Rough figures, taken from calculations and perturbed at random

A Ge atom occupying a La site in hexagonal La2O3 was studied in approximate HSE06, where its transition level above valence band (+1/-1) equals 3.33 eV.
The nearest-neighbour pair of a vacant O site and the O vacancy in θ-Al2O3 was studied in approximate HSE06, where its binding energy (positive if they attract) (v_O(-1) + v_O(0) → v_O–v_O(-1)) equals 0.06 eV.
A complex of Sn at a Hf site and a W atom occupying a Hf site in monoclinic HfO2 [P21/c] was studied in approximate HSE06, where its binding energy for E_F pinned at the host's own trapped hole's level equals 0.52 eV.
Within approximate HSE06, the C vacancy beside Al substituting for Si in 4H-SiC is found to have a fixed-charge binding energy for Al_Si(-1) + v_C(+2) → Al_Si–v_C(+1) of 1.59 eV.